Surrogate-model predictions

monoclinic HfO2, manganese substituting for hafnium adjacent to fluorine at an interstitial site
functional: surrogate DFT-HSE06
remark: shallow levels aren't counted
trap level E_t − E_v (3-/4-): 5.22 eV